Learned estimates of DFT results for known or invented materials (not first-principles results)

TmIrAl6 [P4/mmm], (110) surface
functional: ML-RPBE
adsorption energy of atomic carbon at the GGA-RPBE level: 2.28 eV